Rough figures, taken from calculations and perturbed at random

According to approximate DFT (r2SCAN), the Mg–vacancy pair moving on the Ga sublattice in zinc-blende GaAs (q=-4) (remark: The guest and the vacancy have formal charges of one sign, so they may repel, and be kept together only by the definition; In r2SCAN a form with the empty site further from the guest, or the host further rearranged, lies up to 0.2 eV below the lowest compact form; The r2SCAN search in 216 sites also met a path whose top is at only about 1.8 eV) has a 3D migration barrier of 1.95 eV. According to approximate hybrid DFT (HSE06), Ca hopping between interstitial positions in zinc-blende ZnSe (q=+2) has a 3D migration barrier of 0.94 eV. According to approximate DFT (r2SCAN), Pt hopping between interstitial positions in hexagonal La2O3 (q=0) has an energy barrier for migration within the (0 0 1) plane of 1.33 eV. According to approximate hybrid DFT (HSE06), Mo migration by the interstitial mechanism in Si in Fd-3m (diamond-cubic, charge 0) (remark: At the highest saddle the closed shell isn't the lowest electronic state; If the spin changes on the way, to 2 unpaired electrons, the barrier in r2SCAN could be as low as 2.26 eV; If the spin changes on the way, to 2 unpaired electrons, the barrier in HSE06 could be as low as 2.20 eV; If the spin changes on the way, to 4 unpaired electrons, the barrier in r2SCAN in the smaller cell could be as low as 2.32 eV) has a 3D migration barrier of 2.58 eV. According to approximate DFT (r2SCAN), Co hopping between interstitial positions in diamond-cubic C (q=+1, unpaired electrons: 2) has a 3D migration barrier of 0.62 eV. At the approximate DFT (r2SCAN) level, Ta hopping between interstitial positions in polar orthorhombic HfO2 (q=+5) shows a migration energy (Em) parallel to [0 0 1] of 2.24 eV. According to approximate DFT (r2SCAN), Sn hopping between interstitial positions in corundum Al2O3 (q=+4) (remark: 1 of the search's elastic bands or relaxations gave no result, which could hide a lower path; In r2SCAN a form with the displaced host atom further from the guest, or the host further rearranged, lies up to 0.4 eV below the lowest compact form) has a 3D migration barrier of 3.79 eV. At the approximate DFT (r2SCAN) level, H migration by the interstitial mechanism in InGaAs2 in P-4m2 (ordered zinc-blende, charge +1) shows a migration energy (Em) parallel to [0 1 0] of 0.87 eV. At the approximate DFT (r2SCAN) level, B migration by the interstitial mechanism in SiGe in F-43m (ordered zinc-blende, charge -1) shows a 3D migration barrier of 0.83 eV. According to approximate DFT (r2SCAN), the Cr–vacancy pair moving on the Ti sublattice in rock-salt TiC (remark: The search reached its limit of time before it had tried every likely hop, so a lower path is likelier than usual; The C atoms round a vacancy of Ti can bond to each other in many ways, of which a search meets only some) has a 3D migration barrier of 6.6 eV. According to approximate DFT (r2SCAN), Sn hopping between interstitial positions in zinc-blende GaSb (q=+2) has a 3D migration barrier of 1.26 eV. According to approximate DFT (r2SCAN), Mo hopping between interstitial positions in 4H-SiC (q=+1, unpaired electrons: 1) has an energy barrier for migration within the (0 0 1) plane of 3 eV. According to approximate DFT (r2SCAN), La hopping between interstitial positions in ordered ferroelectric HfZrO4 (q=+3) (remark: r2SCAN's barrier changed by -0.43 eV from the smaller supercell to the larger, so it may not be converged in the cell's size; In r2SCAN a form with the displaced host atom further from the guest, or the host further rearranged, lies up to 0.4 eV below the lowest compact form; The r2SCAN search in 96 sites also met a path whose top is at only about 2.9 eV; The lowest form's or the saddle's largest moves, in the smaller cell and then in HSE06, add up to over 0.8 Å, so HSE06's value is less sure) has a migration energy (Em) parallel to [0 0 1] of 3.58 eV. At the approximate DFT (r2SCAN) level, He hopping between interstitial positions in fluorite-type CaF2 (q=0) shows a 3D migration barrier of 1.76 eV. According to approximate DFT (r2SCAN), the Sb–vacancy pair moving on the As sublattice in zinc-blende AlAs (q=-1) has a 3D migration barrier of 3 eV. According to approximate DFT (r2SCAN), W hopping between interstitial positions in β-Ga2O3 (q=+6) (remark: r2SCAN's barrier changed by +0.30 eV from the smaller supercell to the larger, so it may not be converged in the cell's size; The r2SCAN search in 90 sites also met a path whose top is at only about 1.7 eV) has a migration energy (Em) parallel to [0 1 0] of 2.43 eV. According to approximate DFT (r2SCAN), N hopping between interstitial positions in bixbyite In2O3 (q=+3) has a 3D migration barrier of 0.23 eV. At the approximate hybrid DFT (HSE06) level, Mg hopping between interstitial positions in rutile TiO2 (q=+2) shows a migration energy (Em) parallel to [0 0 1] of 0.06 eV. At the approximate hybrid DFT (HSE06) level, Mo migration by the interstitial mechanism in Y2O3 in Ia-3 (bixbyite, charge +2, unpaired electrons: 2) (remark: If the spin changes on the way, to 4 unpaired electrons, the barrier in r2SCAN could be as low as 2.21 eV; If the spin changes on the way, to 4 unpaired electrons, the barrier in HSE06 could be as low as 2.28 eV) shows a 3D migration barrier of 2.75 eV. At the approximate DFT (r2SCAN) level, C migration by the vacancy mechanism in Si3N4 in P63/m (β-phase, on N's site, paired with a vacancy of N, charge 0) (remark: In r2SCAN a form with the empty site further from the guest, or the host further rearranged, lies up to 0.4 eV below the lowest compact form; The program warned of excitonic_instability at the lowest form or on the highest hop, so an electronic state may not be the lowest; At the highest saddle the closed shell isn't the lowest electronic state) shows a migration energy along at least the [0 0 1] direction of 5.57 eV. According to approximate DFT (r2SCAN), Zr migration by the interstitial mechanism in ZnTe in F-43m (zinc-blende, charge +1, unpaired electrons: 3) (remark: The search reached its limit of time before it had tried every likely hop, so a lower path is likelier than usual; If the spin changes on the way, to 1 unpaired electrons, the barrier in r2SCAN could be as low as 1.38 eV) has a 3D migration barrier of 2.44 eV. At the approximate DFT (r2SCAN) level, Al migration by the interstitial mechanism in SnO in P4/nmm (tetragonal, charge +3) (remark: The lowest form's or the saddle's largest moves, in the smaller cell and then in HSE06, add up to over 0.8 Å, so HSE06's value is less sure) shows an energy barrier for migration within the (0 0 1) plane of 1.73 eV. At the approximate DFT (r2SCAN) level, Br hopping between interstitial positions in hexagonal BN (q=+1) shows an energy barrier for migration within the (0 0 1) plane of 0.2 eV.